glassy tungsten-silicon-boron (15 at.% W, 46 at.% Si and 39 at.% B) by ML-r2SCAN meta-GGA (remark: a learned potential made the glass) → per-atom formation energy 0.24 eV/atom
amorphous Al56Hf37Si7 oxide by ML-r2SCAN+rVV10 (remark: a learned potential made the glass) → per-atom formation energy -3.40 eV/atom
glassy Al32.1Ba10.4B4.7O26.9N25.8 by ML-r2SCAN+rVV10 (remark: a learned potential made the glass) → per-atom formation energy -2.20 eV/atom
glassy B31.2Ba11O57.8 by ML-r2SCAN+rVV10 (remark: a learned potential made the glass) → per-atom formation energy -2.80 eV/atom
glassy Hf15.4Sr12.2Lu11.8O60.6 by ML-r2SCAN+rVV10 (remark: a learned potential made the glass) → per-atom formation energy -3.62 eV/atom
glassy Si15.9Zr10.7B8O65.3 by ML-r2SCAN+rVV10 (remark: a learned potential made the glass) → per-atom formation energy -3.06 eV/atom
glassy arsenic-tellurium-selenium-sulfur (50 at.% As, 23 at.% Te, 9 at.% Se and 18 at.% S) by ML-r2SCAN+rVV10 (remark: a learned potential made the glass) → per-atom formation energy 0.04 eV/atom
amorphous Ge24S56Te20 by ML-r2SCAN+rVV10 (remark: a learned potential made the glass) → per-atom formation energy -0.17 eV/atom